Approximate values: calculated results with some random noise added.

Q: What is the approximate r2SCAN top of the highest hop in which the guest moves for migration of the Pd_{Ta}–V_{Ta} pair in bcc Ta? A: about 1.44 eV.
System: an In0.5Al0.125Ga0.375Sb/InSb heterostructure, pseudomorphic on InAs0.3125Sb0.6875(001); functional: approximate HSE06 + spin-orbit coupling; electron barrier from the first layer into the second: about 0.1 eV.
At the approximate r2SCAN level, the segregation energy (from the interior of Si0.5Ge0.5) for the Si0.5Ge0.5/Si(111) heterojunction with F incorporated interstitially at the interface (0.65×10¹⁴ per cm²) (remark: the alloy is an ordered stand-in) is 0.11 eV.
Checked the approximate r2SCAN with HSE06 band edges electron barrier for the Pd2As/β-Ga2O3 (-201) interface (remark: this method failed its lab check) and got about 0.85 eV.
Within the approximate r2SCAN (VASP, relaxed) approximation, the segregation energy from the bulk for phosphorus substituted for germanium on the film side of the interface between amorphous Ti0.50(Si,Ge)0.50 and the Si0.5Ge0.5 substrate (sample 24, site 1, surrounded by 4 Ti and 2 Ge) takes the value about -1.11 eV.
Result for largely disordered LaNi on amorphous HfO2 (remark: a learned potential made the glass), approximate r2SCAN level, unrelaxed work of separation: about 3.38 J/m².
For reference, the approximate r2SCAN metastable transition level above valence band (+2/+1) for Cd on In's site next to a vacancy of P in zinc-blende InP (F-43m) is about 0.73 eV.
The value we adopt for the approximate r2SCAN solute-vacancy binding energy (positive if they attract) of migration of the Sn_{Ru}–V_{Ru} pair in hcp Ru is 0.65 eV.
